Estimates, from a fitted model

# ML-estimated lattice constant c [Å]; ML-estimated bulk modulus K [GPa]; ML-estimated Debye temperature θ_D [K]; ML-estimated melting temperature [kelvins]
Tl2HgSiSe4 [I-42m]: 7.12 27.6 130 880
BaFeCeV3O12 [R-3]: 12.84 84 370 1436
KPd2O4 [I4_1/a]: 9.51 69 290 1211
Ti0.9Cr0.1Se2 [P4_2/mnm]: 6.98 41.4 240 1382
Re0.9Si0.1 [P63/mmc]: 4.951 350 350 2863
BaRu0.9Fe0.1O3 [P6_3/mmc]: 16.60 126 340 1627
Cu2FO3Tl [R-3c]: 10.47 110 270 1091
YbZnPO [R-3m]: 19.99 107 320 1789
La10Ga5Se4 [I4/mcm]: 12.27 61 220 1618
GaH [P4_2/ncm]: 6.02 24.4 290 387
Ni2MnIn0.47Fe0.53 [I4/mmm]: 6.87 129 310 1390
Ca0.45Sr2.55SiO5 [P4/ncc]: 11.62 83 430 2026
MnAs2O4 [P42/mbc]: 6.35 44.9 300 961
LiOsO2 [R-3m]: 9.87 147 380 1556
Mn3V2Ga [P6_3/mmc]: 5.99 132 450 1548
CeMo16S44 [R-3]: 11.24 36.0 270 1158
TaS [P6_3/mmc]: 5.87 194 360 2247
Ba17Lu16Zn8Pt4O57 [I4/m]: 5.65 133 340 1932
ZnCuSeF [P4/nmm]: 9.25 71 240 1186
CaFe2Sb1.76P0.24 [I4/mmm]: 11.91 61 240 1363
PrPd2B2C [I4/mmm]: 11.30 173 370 1906
Sr6YScAl6O18 [R-3]: 13.48 105 490 2010
LaAlGa0.2Sn0.8 [P6/mmm]: 12.75 68 330 1619
Nb5Sn1.8In0.2Al [I4/mcm]: 5.40 155 340 1929